- ScS (P63/mmc), Sc migration by the interstitial mechanism, path: the easiest: ML-r²SCAN+rVV10 on a learned potential's paths migration barrier 1.3 eV
- BaYGa3O7 (Cmm2), Y migration by the vacancy mechanism, charge: 1, path: the easiest: ML-r²SCAN on a learned potential's paths migration barrier 2.5 eV
- MgCr<sub>3</sub>O<sub>9</sub> (P2/c, No. 13), Cr<sub>i</sub> migration, ion charge: 3, path: the easiest: ML-HSE06 on a learned potential's paths migration barrier 1.3 eV
- AgIr (P4/mmm, No. 123), V<sub>Ir</sub> migration, path: the easiest: ML-r²SCAN on a learned potential's paths migration barrier 2.0 eV
- BaCa<sub>3</sub>Cu<sub>6</sub>Sb<sub>2</sub>O<sub>12</sub> (C2, No. 5), V<sub>O</sub> migration, ion charge: -2, path: the easiest: ML-r²SCAN on a learned potential's paths migration barrier 0.7 eV
- Tm(OH)2Cl (P21), H migration by the vacancy mechanism, charge: 2, path: the easiest: ML-HSE06 on a learned potential's paths migration barrier 0.6 eV
- PtCOCl<sub>2</sub> (P4<sub>2</sub>/m, No. 84), V<sub>Pt</sub> migration, ion charge: -1, path: the easiest: ML-HSE06 on a learned potential's paths migration barrier 1.4 eV
- NiPt<sub>2</sub>InTe<sub>2</sub> (P6<sub>3</sub>/mmc, No. 194), V<sub>In</sub> migration, path: the easiest: ML-r²SCAN on a learned potential's paths migration barrier 1.9 eV
- Ba<sub>3</sub>SmRhO<sub>6</sub> (R-3c, No. 167), V<sub>O</sub> migration, ion charge: -2, path: the easiest: ML-r²SCAN on a learned potential's paths migration barrier 1.0 eV
- MgZnSi<sub>2</sub>P<sub>4</sub> (I-4, No. 82), Mg<sub>i</sub> migration, ion charge: 3, path: the easiest: ML-HSE06 on a learned potential's paths migration barrier 0.5 eV
- Y6SbS4 (Cmcm), S migration by the interstitial mechanism, path: the easiest: ML-r²SCAN on a learned potential's paths migration barrier 1.3 eV
- PuTcF<sub>7</sub> (P2<sub>1</sub>, No. 4), F<sub>i</sub> migration, ion charge: -1, path: the easiest: ML-HSE06 on a learned potential's paths migration barrier 0.3 eV
- Ag<sub>2</sub>SnSe<sub>3</sub> (P2<sub>1</sub>/c, No. 14), V<sub>Ag</sub> migration, ion charge: 1, path: the easiest: ML-r²SCAN on a learned potential's paths migration barrier 0.3 eV
- Sb<sub>2</sub>Te<sub>3</sub> (R-3m, No. 166), V<sub>Sb</sub> migration, ion charge: 3, path: the easiest: ML-r²SCAN+rVV10 on a learned potential's paths migration barrier 1.2 eV
- La<sub>2</sub>NiO<sub>4</sub> (I4mm, No. 107), V<sub>O</sub> migration, ion charge: -2, path: the easiest: ML-r²SCAN on a learned potential's paths migration barrier 0.6 eV
- Ag3Sn2 (Pnma), Ag migration by the vacancy mechanism, path: the easiest: ML-r²SCAN on a learned potential's paths migration barrier 0.4 eV
- BaCu<sub>2</sub>Te<sub>2</sub> (Pnma, No. 62), Te<sub>i</sub> migration, path: the easiest: ML-HSE06 on a learned potential's paths migration barrier 0.3 eV
- CsRbSc<sub>2</sub>O<sub>4</sub> (Pc, No. 7), V<sub>O</sub> migration, ion charge: -2, path: the easiest: ML-r²SCAN on a learned potential's paths migration barrier 0.6 eV
- Bi<sub>2</sub>WO<sub>6</sub> (Aea2, No. 41), V<sub>O</sub> migration, ion charge: -2, path: the easiest: ML-HSE06 on a learned potential's paths migration barrier 0.4 eV
- SmAlSF<sub>4</sub> (P-42m, No. 111), F<sub>i</sub> migration, ion charge: -1, path: the easiest: ML-r²SCAN+rVV10 on a learned potential's paths migration barrier 0.1 eV
- BeZnTe<sub>2</sub> (R3m, No. 160), V<sub>Be</sub> migration, ion charge: 2, path: the easiest: ML-r²SCAN+rVV10 on a learned potential's paths migration barrier 1.4 eV
- ZnCdHg<sub>2</sub>Se<sub>4</sub> (Cmm2, No. 35), V<sub>Zn</sub> migration, ion charge: 2, path: the easiest: ML-r²SCAN+rVV10 on a learned potential's paths migration barrier 1.2 eV
- CsUNbO<sub>6</sub> (P2<sub>1</sub>/c, No. 14), V<sub>O</sub> migration, ion charge: -2, path: the easiest: ML-HSE06 on a learned potential's paths migration barrier 0.6 eV
- Mo<sub>5</sub>O<sub>14</sub>Cl<sub>2</sub> (Cm, No. 8), V<sub>Mo</sub> migration, ion charge: 2, path: the easiest: ML-HSE06 on a learned potential's paths migration barrier 2.2 eV